Machine-learning estimates, not calculations

## Ti (10-11) on Cr<sub>3</sub>C<sub>2</sub> (100)
surrogate r²SCAN+rVV10 results
work of separation: 5.68 J/m²

## Ti<sub>5</sub>Te<sub>4</sub> (100) on YAg (110)
surrogate r²SCAN+rVV10 results
work of separation: 1.1 J/m²

## Pm-3m HoHg(100) on P-3m1 HfS2(0001)
surrogate r²SCAN+rVV10 results
remark: this method failed a lab check: work of separation
work of separation: 2.16 J/m²

## TaP (103) on TlBiS<sub>2</sub> (10-11)
surrogate r²SCAN+rVV10 results
remark: this method failed a lab check: work of separation
work of separation: 0.69 J/m²

## Ga(010) on BeAl2O4(100) (olivine structure)
surrogate r²SCAN+rVV10 results
remark: this method failed a lab check: a work of adhesion's change between two substrates
work of separation: 1.37 J/m²

## SiSe<sub>2</sub> (010) on KF (100)
surrogate r²SCAN+rVV10 results
work of separation: 0.15 J/m²

## ZnSnP<sub>2</sub> (100) on AgCl (100)
surrogate r²SCAN+rVV10 results
work of separation: 0.74 J/m²

## Ba<sub>3</sub>SnO (110) on Ti<sub>8</sub>C<sub>5</sub> (0001)
surrogate r²SCAN+rVV10 results
work of separation: 1.12 J/m²

## P63/mmc V2AlC(0001) on Fd-3m Ti2C(111)
surrogate r²SCAN+rVV10 results
work of separation: 5.31 J/m²

## TmMg (100) on MnIr (112)
surrogate r²SCAN+rVV10 results
work of separation: 3.57 J/m²

## LaTe (100) on MoC (10-10)
surrogate r²SCAN+rVV10 results
work of separation: 2.49 J/m²

## Pt(111) on RuB2(110) (ruthenium diboride structure)
surrogate r²SCAN+rVV10 results
remark: this method has passed no lab check, and failed one on pairs that react
work of separation: 4.3 J/m²